# Values estimated by a neural network for real and hypothetical materials

ML-r2SCAN+rVV10 run on As3Cd2Ge2P (space group No. 5) finished: bulk modulus B = 67 GPa
ML-DFT-r2SCAN run on amorphous SiO2/HfO2 with an oxide layer of Po, at 10.9×10¹⁴ cations/cm² (remark: a learned potential made the glass; this method failed a lab check; the HfO2 is largely crystalline) finished: Vt shift = -0.844 V
ML-DFT-HSE06 run on Ge4O12PoSn3 (space group No. 14) finished: estimated bandgap = 2.58 eV
ML-DFT-r2SCAN run on cadmium selenite (CdSeO3) (space group No. 62) finished: E_form = -1.13 eV atom⁻¹
ML-r2SCAN+rVV10 run on Al4La3P7Sr2 (space group No. 5) finished: estimated bandgap = 0.13 eV
ML-r2SCAN+rVV10 run on Mg2SnN2Te (space group I-4m2), (116) surface finished: E_surf = 1.11 J m⁻²
ML-DFT-PBEsol run on (010)-oriented HgSn surface (space group No. 63) finished: E_surf = 0.39 J m⁻²
ML-DFT-HSE06 run on O5PdSe2 (space group No. 10) finished: estimated bandgap = 2.93 eV
ML-HSE06 + SOC run on In0.5625Ga0.4375As/In0.375Al0.625As0.75P0.25 on GaAs0.3125Sb0.6875(001) (remark: this method failed a lab check) finished: conduction band offset (second layer relative to the first layer) = 0.82 eV
ML-r2SCAN+U run on YO(OH) (space group P21/m), neutral Y vacancy, Y-rich finished: formation energy = 12.84 eV
ML-DFT-HSE06 run on Ca2O5Sc2 (space group No. 12) finished: estimated bandgap = 5.21 eV
ML-r2SCAN+rVV10 run on TiO2 (110) [P4_2/mnm]/Lu2Te3 (0001) [R-3m] junction (remark: this method failed a lab check) finished: work of separation (WoS) = 0.27 J m⁻²
ML-DFT-r2SCAN run on BaLaNbO5 (space group No. 129) finished: E_form = -3.32 eV atom⁻¹
ML-DFT-r2SCAN run on Ag2F8TlV (space group No. 97) finished: E_form = -2.26 eV atom⁻¹
ML-DFT-r2SCAN run on RuZn3 on β-Ga2O3(010) finished: specific interface energy γi = 1.41 J m⁻²
ML-DFT-r2SCAN run on VNi3/Ge (001) Schottky contact finished: specific interface energy γi = 0.74 J m⁻²